Estimates, from a fitted model

Columns: ML-estimated static dielectric constant; ML-estimated volume per atom [Å³ per atom]; ML-estimated thermal conductivity [W/mK]; ML-estimated E_g [electronvolts]; ML-estimated melting point [K]
BaLa₂EuO₅ = 28.6 17.28 1.56 2.6 2200
TbGaO3 = 16.4 11.34 5.7 5.0 2100
Rb₅Nd₂NaTe₆O₂₄ = 10.9 15.57 1.33 3.3 1400
LaDyO3 = 27.6 15.28 2.30 5.5 2600
Pb₀.₂₈Sn₀.₇₂Te = 313 32.0 2.06 0.07 1100
P-421m Ca2PbSi2O7 = 16.6 13.68 1.70 4.8 1600
NPb₂BrO₇ = 15.8 16.00 0.81 3.6 690
DyTiSbO6 = 19.1 12.42 4.08 3.3 2000
CaSb₁₀Se₆O₁₀ = 73 19.84 1.14 1.6 960
MnC₂O₅ = 6.7 11.06 3.57 5.3 960
Ba₃Cd₃Sn₃As₈ = 20.6 27.9 0.91 0.47 1100
K₁.₄₅Ag₀.₅₅SO₄ = 7.9 14.84 1.08 4.9 960
CaTiH₂O₄ = 18.7 10.38 2.64 3.9 1200
Li₂Y₂Zr₃O₁₀ = 25.2 12.39 2.75 5.3 2200
SrHfTa2O8 = 35.2 12.84 1.91 4.3 2200
HoCrS₃ = 19.4 18.30 1.88 1.1 1700
Zn₂ZrO₄ = 15.5 11.71 4.20 4.3 1900
Sr₂CuPb₂O₇ = 17.1 14.41 1.65 1.6 1500
KCuH3 = 8.3 13.08 3.03 2.8 640
CdCo₂Cu₂O₆ = 12.8 10.53 3.90 1.1 1400
Nb₂Ni(MnO₃)₃ = 19.3 11.28 2.43 2.5 1700
Ca₃WS₆ = 12.2 23.8 1.63 2.0 1500
TlW₂Cl₉ = 6.1 26.0 1.35 1.8 610
RbSn3HO7 = 11.6 13.28 3.63 3.6 1500
Na₀.₇Co₀.₉Cr₀.₁O₂ = 9.7 11.52 4.87 1.2 1300
Zn0.1525Ni0.4575Mn0.45Fe1.94O4 = 15.5 10.59 6.0 1.6 1700
Y₂Te₃ = 16.8 33.5 1.69 1.1 1800
NaAgN2O6 = 6.7 12.99 1.00 3.7 530
orthorhombic Cs₂LiTa₀.₈V₀.₂S₄ (Fddd, #70) = 7.4 30.9 0.80 2.7 1100
LiSr3NbO6 = 20.2 13.94 1.41 4.0 2000
Eu₂NbGaO₇ = 22.4 12.37 2.59 3.1 1900
Co₀.₁₄Fe₀.₈₆Se = 15.8 18.63 2.10 0.75 1200